fwiw the ML-estimated Debye characteristic temperature of CeNi2AsGe is 306 kelvins
If I recall correctly, Mn4Pb has an ML-estimated enthalpy of formation from the elements of 0.05 eV/at..
Near room temperature, the ML-estimated C_44 of AlVO4 is 67 GPa.
The ML-estimated low-frequency dielectric constant of Sr4ErB3O10 has a value of 12.9.